Calculated results with some random noise added

{"formula": "monoclinic HfO₂", "sg": "P2₁/c", "case": "Sn at the Hf position neighboring a Hf-site vacancy", "xc": "approximate hybrid DFT (HSE06)", "remark": "some electrons of Sn_Hf–v_Hf(-6) may be the host's own; Sn_Hf–v_Hf(-6) may not be converged; Sn_Hf–v_Hf can rearrange into a lower defect; the host may rearrange around Sn_Hf–v_Hf(-6); v_Hf(-4) may not be converged", "E_bind for Sn_Hf²⁻ + V_Hf⁴⁻ → (Sn_Hf-V_Hf)⁶⁻ (isolated defects minus complex) [eV]": -0.91}